{"formula": "Na₂KNp₃Se₆", "sg": "C2/m", "xc": "ML-r2SCAN+rVV10 shifted to the HSE06 gap", "double refraction at long wavelengths": 0.40}